ML estimates for materials that may not exist

Ag7TaO6 (R3) / ML-DFT-HSE06 / estimated electronic band gap 1.74 eV
amorphous Si58Ti39Y3 oxide / ML-DFT-r2SCAN (remark: a learned potential made the glass) / energy of formation -2.97 eV per atom
Ag2BaSiTe3S (Cm, monoclinic) / ML-r2SCAN+rVV10 / hole effective mass 0.38 mₑ
BaPbB2O6 (R-3, rhombohedral) / ML-DFT-HSE06 / low-frequency dielectric constant 11.7
ordered Zr0.75Ti0.25Si (Pm, monoclinic) / ML-DFT-r2SCAN / formation energy -0.92 eV per atom
Rb2Na2Ti5O12 (P-1) / ML-DFT-r2SCAN / average electron effective mass 9.2 mₑ
InP–In0.375Al0.625As0.75P0.25 heterointerface, coherently strained to (001)-oriented InP / ML-HSE06 + spin-orbit coupling (remark: this method failed a lab check) / valence-band offset (InP minus In0.375Al0.625As0.75P0.25) -0.12 eV
Hf6SnO12 (R-3, rhombohedral), (0001) face / ML-DFT-r2SCAN / surface energy per unit area 0.49 J/m2